# Values estimated by a neural network for possibly hypothetical materials (not calculations)

ML-r2SCAN+rVV10 run on Al (110) (Fm-3m) on CdP2 (100) (Pna2_1) (remark: this method failed a lab check) finished: interfacial work of separation = 1.0 J/m2